Values estimated by a neural network for materials that may not exist

a-Fe-Cr-B (37 at.% Cr and 14 at.% B, balance Fe) by ML-r²SCAN (remark: a learned potential made the glass) → formation energy 0.2 eV/atom
K3Sc(AsO4)2 (P-3m1, No. 164) by ML-r²SCAN → mean electron mass 0.7 electron masses
Fe3Al2Ge (P63/mmc), (0001) surface by ML-r²SCAN → work function 4.6 eV
AgScP2O7 (P21/c, No. 14) by ML-r²SCAN → electronic permittivity by r2SCAN 3.0
Pd2SnS3 (P-3m1, No. 164) by ML-r²SCAN → plasma frequency 2.8 eV
(230) In3AlN4 surface (Pmn21, No. 31) by ML-r²SCAN → surface energy 1.7 J/m²
Sc2ZnAl2 (P4/mbm, No. 127) by ML-r²SCAN → plasma frequency 3.3 eV
amorphous Si75La25 oxynitride with 14% N by ML-r²SCAN (remark: a learned potential made the glass) → formation energy -2.8 eV/atom
SbO(PO4) (C2, No. 5) by ML-r2SCAN+U → estimated band gap 3.4 eV
melt-quenched amorphous Ga-Si-Se-Sb-Te (21 at.% Si, 20 at.% Se, 14 at.% Sb and 14 at.% Te, balance Ga) by an ML model of a learned potential → density 4.7 g/cm³
a-SiO2/a-HfO2 (oxide layer: 75% Mo + 25% Sc) by ML-r²SCAN (remark: a learned potential made the glass; this method failed a lab check; the HfO2 is largely crystalline) → threshold shift -0.20 V
Fm-3m Co2FeAl(110)/F-43m ZnSe(100) junction by ML-r2SCAN+rVV10 (remark: this method failed a lab check) → work of separation 1.7 J/m²
PtAu2Sn2Ge2 (C2/m), (001) surface by ML-r²SCAN → work function 4.5 eV
Sr6CdZr(BO3)6 (R-3) by ML-r²SCAN → shear modulus 41 GPa
P3221 SiO2(10-10) on P42/mnm TiO2(101) by ML-r2SCAN+rVV10 (remark: this method failed a lab check) → work of separation 3.5 J/m²
(0001) Zr2CS surface (P63/mmc, No. 194) by ML-RPBE → adsorption energy of OH by RPBE -2.1 eV